Surrogate-model predictions

1. 4H-SiC, nearest-neighbor pair of interstitial Cl and substitutional S on the C sublattice: ML-estimated HSE06 (remark: shallow levels aren't counted) +3/+1 thermodynamic level (from VBM) 1.26 eV